These calculated values have been blurred a little, so none is exact

Compound  Space group  Case  Method  Result
monoclinic ZrO2  P21/c  La_Zr-H_i pair  approximate HSE06  location of ε(+1/0) above the valence band edge 0.77 eV
cubic Y2O3  -  first-neighbour pair formed by the Si_Y substitutional defect and Hf at a site normally held by Y  approximate HSE06  transition level above valence band (-1/-2) 5.79 eV